These calculated values have been blurred a little, so none is exact

Interstitial Ga diffusion in Al2O3 (C2/m) (θ-phase, charge +3) was studied in approximate HSE06, where its migration barrier (along [0 1 0]) equals 0.9 eV.

Within approximate HSE06, Mn migration by the interstitial mechanism in Ga2O3 (C2/m) (β-phase, charge +3, unpaired electrons: 4) is found to have a long-range migration barrier (along [0 1 0]) of 0.64 eV.

Within approximate r2SCAN, interstitially diffusing Br, q = +1 in fluorite CaF2 is found to have an energy barrier for diffusion (excluding formation) (in all three dimensions) of 1.24 eV.

Within approximate HSE06, vacancy-assisted N on P sites (with V_P) with charge -1 in GaP (zinc-blende) is found to have a diffusion barrier (in all three dimensions) of 2.42 eV.

Within approximate HSE06, vacancy-mediated Sb diffusion in SiC (F-43m) (3C, on Si's site, paired with a vacancy of Si, charge 0, unpaired electrons: 1) is found to have a rate-limiting migration barrier (in all three dimensions) of 4.5 eV.

Within approximate r2SCAN, Ni substituting Ta and migrating via a Ta vacancy in rock-salt TaC is found to have a long-range migration barrier (in all three dimensions) of 3.68 eV.

Within approximate HSE06, Sr_Hf bound to a nearest-neighbour Hf vacancy in the -6 charge state in HfO2 (P21/c) (monoclinic) (remark: The guest and the vacancy have formal charges of one sign, so they may repel, and be kept together only by the definition) is found to have a diffusion barrier (within the (1 0 0) plane) of 3.51 eV.

Within approximate r2SCAN, the -1 state of P atom at an interstitial site in BeO (wurtzite) is found to have a rate-limiting migration barrier (in all three dimensions) of 0.95 eV.

Within approximate r2SCAN, vacancy-mediated Cr_Ti (V_Ti partner) in Ti (P63/mmc) (hcp) is found to have an energy barrier for diffusion (excluding formation) (within the (0 0 1) plane) of 0.89 eV.

Within approximate r2SCAN, the Pt interstitial in the +2 charge state in SrTiO3 (I4/mcm) (tetragonal) is found to have a hopping barrier for long-range diffusion (in all three dimensions) of 4.31 eV.

Within approximate r2SCAN, the +2 state of the interstitial Ge atom in Si (Fd-3m) (diamond-cubic) (remark: In r2SCAN, at the highest saddle, a mostly empty level lies below the host's valence edge, so the defect may not quite hold this charge there) is found to have a diffusion barrier (in all three dimensions) of 1.08 eV.

Within approximate r2SCAN, nitrogen migration by the interstitial mechanism in Sc2O3 (Ia-3) (bixbyite, charge -3) (remark: In r2SCAN a form with the displaced host atom further from the guest, or the host further rearranged, lies up to 0.3 eV below the lowest compact form) is found to have a migration barrier (in all three dimensions) of 3.13 eV.